Calculated results with some random noise added

According to approximate DFT-HSE06, a defect pair of Hf-site Sr and Hf-site Ti (Sr(Hf)–Ti(Hf)) in Hf1 O2 in Pca21 has a transition level ε(3-/2-) measured from the VBM of 4.13 eV.